Estimated by a model fitted to DFT

{"compound": "monoclinic HfO2", "space_group": "P2_1/c, monoclinic", "system": "nearest-neighbor Ta_Hf–Si_O pair", "method": "estimated DFT-HSE06", "remark": "shallow levels aren't counted", "transition level below conduction band (-2/-3) [eV]": 0.16}
{"compound": "alpha-Al2O3", "space_group": "R-3c", "system": "Ge on Al's site next to interstitial Ni", "method": "ML-predicted DFT-HSE06", "binding energy (positive if they attract) (Ge_Al(+1) + Ni_i(+2) → Ge_Al–Ni_i(+3)) [eV]": -1.02}